A fitted model's guesses for materials that may not exist:

Calculations on the O_F defect in strontium nitride fluoride (Sr₂NF) [Fd3̄m] with ML-hybrid DFT (HSE06) (remark: further charges may be stable) yield an acceptor ionization energy (0/-) of 0.63 eV. With ML-RPBE, we obtain for the BaCu₃Ga₂ (110) surface [Cmcm] a COOH adsorption energy (RPBE) of -1.02 eV. Calculations on KBrCl₃ [P1] with ML-r²SCAN+rVV10 (remark: without LO-TO splitting) yield a highest phonon wavenumber at q = 0 (without LO–TO splitting) of 328 cm⁻¹. With ML-r²SCAN+rVV10 with HSE06 band edges, we obtain for the K₃OI(100) (Pm3̄m)/Ag₃PSe₄(110) (Pmn2₁) interface a ΔE_v (film relative to the substrate) of 0.01 eV. Calculations on the neutral V_As defect in BiAsO₃ [P4/nmm] (As-rich limit) with ML-DFT (r2SCAN) yield a formation enthalpy of 3.75 eV. With ML-DFT (r2SCAN), we obtain for Ti4TaNi3 [P4/mmm] a predicted VBM–CBM gap of 0.00 eV. Calculations on amorphous Si–Al–O–N (23.7 at.% Si, 12.7 at.% Al, 57.9 at.% O and 5.7 at.% N) with ML-r²SCAN with HSE06's shift (remark: a learned potential made the glass; this method failed a lab check) yield a predicted optical band gap E_g from the Tauc plot of 6.15 eV. With ML-DFT (r2SCAN), we obtain for WMoC [P4/mbm] a bulk modulus B_0 of 331 GPa. Calculations on interstitial B in CdZn3Se4 [P-43m] with an ML model of the study of a defect (r²SCAN, against HSE06's band edges) (remark: further charges may be stable) yield a defect formation energy for a midgap Fermi level, minimized over the allowed atomic chemical potentials of 3.99 eV. With ML-r²SCAN+rVV10, we obtain for LiCuCdSnSe4 [I-4] (at 300 K) a κ_L (isotopically pure) of 4.0 W m-1 K-1. Calculations on amorphous Sn56In30Al14 oxide with ML-r²SCAN+rVV10 (remark: a learned potential made the glass) yield a dens. of 6.34 g cm⁻³. Calculations on InCd [Pm3̄m] with ML-DFT (r2SCAN) yield a ρ(300 K) of 9.8 μΩ·cm. Calculations on amorphous Ag58B33P9 oxide with ML-r²SCAN+rVV10 (remark: a learned potential made the glass) yield a Young's modulus (Y) of 53 GPa. With ML-DFT (r2SCAN), we obtain for the RbNbO₂F₂ (010) surface [P2₁2₁2₁] a valence band maximum below the vacuum level of 5.04 eV. Calculations on P-31c Ti6O(10-10) on Fm-3m Rb2PbCl6(100) with ML-r²SCAN+rVV10 (remark: this method failed a lab check) yield an interface separation energy of 2.25 J/m^2. Calculations on Rb8Sc2HgF16 [Fm-3m] with ML-DFT (r2SCAN) yield a shear modulus of 11.5 GPa.